Surrogate-model predictions

Pb(111)/WC(10-10) junction by ML-estimated r2SCAN+rVV10 -> work of separation 1.76 J/m²
Cd(0001)/c-BN(110) junction by ML-estimated r2SCAN+rVV10 (remark: this method failed a lab check: work of separation) -> work of separation 0.45 J/m²
Zn(0001) on NiSi2(111) (fluorite structure) by ML-estimated r2SCAN+rVV10 (remark: this method has passed no lab check, and failed one on pairs that react) -> work of separation 1.65 J/m²
Tl(10-11)/Au(100) junction by ML-estimated r2SCAN+rVV10 -> work of separation 1.74 J/m²
WO$_3$(001)/BaHI(001) junction by ML-estimated r2SCAN+rVV10 -> work of separation 0.18 J/m²
ScF$_3$(110)/Sr$_2$NBr(10-14) junction by ML-estimated r2SCAN+rVV10 -> work of separation 0.57 J/m²
F-43m CdS(110) on Fm-3m PbTe(110) by ML-estimated r2SCAN+rVV10 -> work of separation 0.42 J/m²
Fm-3m K2SnCl6(100) on P-421m BaS3(100) by ML-estimated r2SCAN+rVV10 -> work of separation 0.42 J/m²
Sr$_3$SnO(110)/Y$_2$O$_3$(110) junction by ML-estimated r2SCAN+rVV10 (remark: this method failed a lab check: work of separation) -> work of separation 1.09 J/m²
Hf$_5$Si$_3$(10-10)/PrMg$_2$(111) junction by ML-estimated r2SCAN+rVV10 -> work of separation 2.48 J/m²
Er(10-10)/DyH$_2$(110) junction by ML-estimated r2SCAN+rVV10 -> work of separation 1.78 J/m²
WC(11-20)/Mg(0001) junction by ML-estimated r2SCAN+rVV10 -> work of separation 2.59 J/m²
PbTe(110)/Ag$_3$PS$_4$(100) junction by ML-estimated r2SCAN+rVV10 -> work of separation 0.6 J/m²
Bi$_2$SiO$_5$(100)/AlGaN$_2$(100) [wurtzite (11-20)] junction by ML-estimated r2SCAN+rVV10 -> work of separation 3.6 J/m²
Pt(110)/ScF$_3$(100) junction by ML-estimated r2SCAN+rVV10 (remark: this method failed a lab check: work of separation) -> work of separation 0.51 J/m²
SrTiO$_3$(110)/KZnF$_3$(100) junction by ML-estimated r2SCAN+rVV10 -> work of separation 1.07 J/m²
Ce(001) bonded to TiAl-terminated antiperovskite-structured Ti$_3$AlN(111) by ML-estimated r2SCAN+rVV10 (remark: this method has passed no lab check, and failed one on pairs that react) -> work of separation 2.82 J/m²
La(111) bonded to ZrO$_2$(110) (polar orthorhombic hafnia type) by ML-estimated r2SCAN+rVV10 (remark: this method failed a lab check: a work of adhesion's change between two substrates) -> work of separation 1.78 J/m²
PdSi(111)/Lu(10-11) junction by ML-estimated r2SCAN+rVV10 -> work of separation 3.93 J/m²
Fd-3m LiZn(110) on P63/mmc Hf(10-10) by ML-estimated r2SCAN+rVV10 -> work of separation 2.53 J/m²
CaO$_2$H$_2$(0001)/RbErS$_2$(0001) junction by ML-estimated r2SCAN+rVV10 -> work of separation 0.22 J/m²
Bi$_2$Ru$_2$O$_7$(110)/CaSO$_4$(010) junction by ML-estimated r2SCAN+rVV10 (remark: this method failed a lab check: work of separation) -> work of separation 0.52 J/m²
Ni$_3$Si(110)/Zr$_5$Si$_3$(10-10) junction by ML-estimated r2SCAN+rVV10 -> work of separation 4.64 J/m²
PtSi(011)/CrB$_4$(100) junction by ML-estimated r2SCAN+rVV10 -> work of separation 3.98 J/m²